Values estimated by a neural network for known or invented materials

Calculations on Fm-3m Pd(110) on F-43m LiZnN(110) with ML-r2SCAN+rVV10 (remark: this method failed a lab check) yield a separation work of 2.42 J m-2.

Calculations on I4/mmm TiGa3(001) on Fm-3m Au(100), fit 2 with ML-r2SCAN+rVV10 (remark: this method failed a lab check) yield a separation work of 3.00 J m-2.

Calculations on tetragonal Ta$_{5}$Si$_{3}$(110) on a thortveitite-type In$_{2}$Si$_{2}$O$_{7}$(010) substrate with ML-r2SCAN+rVV10 (remark: this method failed a lab check) yield a separation work of 3.08 J m-2.

With ML-r2SCAN+rVV10, we obtain for fcc Pt(111) on a cubic TiC(100) substrate (remark: this method failed a lab check) a separation work of 3.43 J m-2.

With ML-r2SCAN+rVV10, we obtain for monoclinic Cu$_{2}$SiS$_{3}$(010) on an orthorhombic SnS(100) substrate (remark: this method failed a lab check) a separation work of 0.35 J m-2.

Calculations on Fm-3m Li2S(110) on P41212 TeO2(100) with ML-r2SCAN+rVV10 (remark: this method failed a lab check) yield a separation work of 0.76 J m-2.

Calculations on hexagonal Ho(10-11) on a columbite MgNb$_{2}$O$_{6}$(010) substrate with ML-r2SCAN+rVV10 (remark: this method failed a lab check) yield a separation work of 3.28 J m-2.

Calculations on cubic SrTiO$_{3}$(100) on a tetragonal ThOTe(001) substrate with ML-r2SCAN+rVV10 (remark: this method failed a lab check) yield a separation work of 0.48 J m-2.

With ML-r2SCAN+rVV10, we obtain for α-W(110) on a rock-salt LiF(100) substrate (remark: this method failed a lab check) a separation work of 0.46 J m-2.

Calculations on tetragonal MnIr(101) on a cubic BaSnO$_{3}$(100) substrate with ML-r2SCAN+rVV10 (remark: this method failed a lab check) yield a separation work of 2.32 J m-2.

Calculations on Pm-3m TiRu(100) on Im-3m W(110), fit 2 with ML-r2SCAN+rVV10 (remark: this method failed a lab check) yield a separation work of 5.57 J m-2.

Calculations on rhombohedral RbLaO$_{2}$(10-14) on a rhombohedral MgTiO$_{3}$(10-14) substrate with ML-r2SCAN+rVV10 (remark: this method failed a lab check) yield a separation work of 0.84 J m-2.

Calculations on proustite Ag$_{3}$AsS$_{3}$(11-20) on a hexagonal MoSe$_{2}$(0001) substrate with ML-r2SCAN+rVV10 (remark: this method failed a lab check) yield a separation work of 0.33 J m-2.

With ML-r2SCAN+rVV10, we obtain for I23 Bi12GeO20(110) on Pm-3m PbTiO3(100) (remark: this method failed a lab check) a separation work of 1.11 J m-2.

Calculations on tetragonal PtS(112) on a WC-type MoP(10-10) substrate with ML-r2SCAN+rVV10 (remark: this method failed a lab check) yield a separation work of 1.61 J m-2.

Calculations on Fm-3m HfN(100) on Fmmm Cs2P3(001) with ML-r2SCAN+rVV10 (remark: this method failed a lab check) yield a separation work of 0.22 J m-2.

With ML-r2SCAN+rVV10, we obtain for cubic AuZn(110) on an orthorhombic MgSiN$_{2}$(010) substrate (remark: this method failed a lab check) a separation work of 1.53 J m-2.

Calculations on rock-salt LiF(100) on a hexagonal ZnS(10-10) [4H polytype] substrate with ML-r2SCAN+rVV10 (remark: this method failed a lab check) yield a separation work of 0.30 J m-2.

With ML-r2SCAN+rVV10, we obtain for cubic CuBr(110) on a kesterite Cu$_{2}$ZnSnS$_{4}$(001) substrate, lattice match 2 (remark: this method failed a lab check) a separation work of 0.65 J m-2.

With ML-r2SCAN+rVV10, we obtain for cubic ErNiSb(110) on a tetragonal Sr$_{2}$TiO$_{4}$(001) substrate (remark: this method failed a lab check) a separation work of 1.13 J m-2.

With ML-r2SCAN+rVV10, we obtain for P4/nmm LaCuOSe(100) on Pmc21 AlGaN2(010) [wurtzite (10-10)] (remark: this method failed a lab check) a separation work of 1.19 J m-2.

Calculations on cubic TiW(100) [bcc (100)] on a cubic La$_{2}$O$_{3}$(110) substrate with ML-r2SCAN+rVV10 (remark: this method failed a lab check) yield a separation work of 1.80 J m-2.

Calculations on tetragonal SnO(001) on a hexagonal Ta$_{2}$GaC(0001) substrate with ML-r2SCAN+rVV10 (remark: this method failed a lab check) yield a separation work of 2.05 J m-2.

With ML-r2SCAN+rVV10, we obtain for P-3m1 Mg3Sb2(10-11) on Pm-3m SrTiO3(110) (remark: this method failed a lab check) a separation work of 1.02 J m-2.

With ML-r2SCAN+rVV10, we obtain for SiO$_{2}$(100) (I-42d) on a tetragonal SnO(001) substrate (remark: this method failed a lab check) a separation work of 1.13 J m-2.

With ML-r2SCAN+rVV10, we obtain for trigonal Sb$_{2}$Te(0001) on a trigonal Sm$_{2}$O$_{2}$S(01-11) substrate (remark: this method failed a lab check) a separation work of 0.37 J m-2.

With ML-r2SCAN+rVV10, we obtain for cubic BaSnO$_{3}$(110) on a hexagonal WC(10-10) substrate (remark: this method failed a lab check) a separation work of 1.91 J m-2.

Calculations on cubic NbC(100) on a cubic ZrO$_{2}$(111) substrate with ML-r2SCAN+rVV10 (remark: this method failed a lab check) yield a separation work of 1.32 J m-2.

Calculations on P41212 Ti5Si4(001) on Fddd TiSi2(111) with ML-r2SCAN+rVV10 (remark: this method failed a lab check) yield a separation work of 3.18 J m-2.

With ML-r2SCAN+rVV10, we obtain for hexagonal InGaO$_{3}$(10-12) on a perovskite YScO$_{3}$(001) substrate (remark: this method failed a lab check) a separation work of 2.69 J m-2.

With ML-r2SCAN+rVV10, we obtain for rhombohedral KHoS$_{2}$(0001) on an orthorhombic Cs$_{2}$P$_{3}$(111) substrate (remark: this method failed a lab check) a separation work of 0.56 J m-2.

With ML-r2SCAN+rVV10, we obtain for Pm-3m BaMoO3(100) on Fm-3m CdF2(110), fit 2 (remark: this method failed a lab check) a separation work of 1.81 J m-2.